All results below come from a machine-learned surrogate that estimates what the named method would give; none is a calculation or measurement. Some random noise has been added.

In this work, the dopant segregation energy for the Zr_i defect placed at the Mo-on-Si (110) interface (remark: an idealized interface) at the ML-estimated r2SCAN level is -3.5 eV.
Using ML-estimated r2SCAN+rVV10, we find that the relaxed work of separation (impurity left on the energetically preferred surface) for Pt (111) bonded to baddeleyite-type ZrO2 (001) with Zr at an areal density of 6.5 nm^-2 in between (remark: this method failed a lab check: a work of adhesion's change between two substrates) is 2.4 J m-2.
Method: ML-estimated HSE06; property: pairing energy (isolated neutral defects minus neutral pair, positive if bound); structure: the Li adatom and substitutional Se on the S site in adjacent positions in the MoS2 monolayer lattice; value: about 1.0 eV.
Entry for F on As's site next to Ta on Ga's site in CuAu-I ordered InGaAs2 (P-4m2, an ordered alloy): ML-estimated HSE06 pairing energy (positive = bound) for neutral pair from neutral constituents = about 0.95 eV.
Q: What is the ML-estimated HSE06 binding energy (positive if they attract) (between neutral defects) for an O–Zn defect pair (O_Ge–Zn_i) in zinc-blende Si0.5Ge0.5 (an ordered alloy)? A: 2.6 eV.
